# Approximate values from a learned model for possibly hypothetical materials

Sr3PtP in Pnma was studied in ML-r2SCAN+rVV10, where its energy of formation equals -0.97 eV/atom. rhombohedral Sc<sub>8</sub>W<sub>9</sub>Cr<sub>3</sub>O<sub>48</sub> in R3, #146 was studied in ML-hybrid DFT (HSE06), where its static permittivity equals 8.3. Within ML-r2SCAN+rVV10, cubic GaN(110) covered by tetragonal RuO<sub>2</sub>(100) (remark: this method failed a lab check) is found to have a work of separation of 1.81 J/m². Within ML-r2SCAN with HSE06 band edges, the TaV<sub>2</sub>/Ga<sub>2</sub>AsP(001) interface (remark: this method failed a lab check) is found to have an electron barrier of 1.06 eV. Within an ML model of a dielectric-dependent hybrid + SOC, a K<sub>0.5</sub>Na<sub>0.5</sub>TaO<sub>3</sub>/SrZrO<sub>3</sub> heterostructure, pseudomorphic on Ba<sub>0.5</sub>Ca<sub>0.5</sub>TiO<sub>3</sub>(001) (remark: this method failed a lab check) is found to have an electron barrier from the first layer into the second of 1.75 eV. Na on Sr's site in SrMgSbF in P4/nmm (in the growth that favours it most) was studied in ML-r2SCAN with HSE06 band edges (remark: further charges may be stable), where its formation energy with Fermi level in mid gap equals 0.39 eV. triclinic Tl<sub>2</sub>ReHg<sub>2</sub>Cl<sub>2</sub>O<sub>6</sub> in P1, #1 was studied in ML-DFT (r2SCAN), where its static permittivity equals 14.8. Within an ML model of a learned potential, melt-quenched amorphous 35.5Ta<sub>2</sub>O<sub>5</sub>–55.1SiO<sub>2</sub>–9.4Y<sub>2</sub>O<sub>3</sub> (mol%) is found to have a density of 5.08 g/cm³. Within ML-r2SCAN+rVV10 with HSE06 band edges, F-43m ScPtSb(110) on Ia-3 Sc2O3(110) is found to have a valence offset (film less substrate) of 4.04 eV. Within ML-hybrid DFT (HSE06), monoclinic ordered Cs<sub>0.5</sub>Na<sub>0.5</sub>AlAs<sub>5</sub> in Cc, #9 is found to have a predicted band gap of 1.74 eV. Within ML-r2SCAN+U+rVV10, monoclinic FeThO<sub>3</sub> in Cc, #9 is found to have an energy of formation of -3.00 eV/atom. Within ML-r2SCAN+rVV10, amorphous Si43P43Ti14 oxide (remark: a learned potential made the glass) is found to have a Young's modulus of 61 GPa.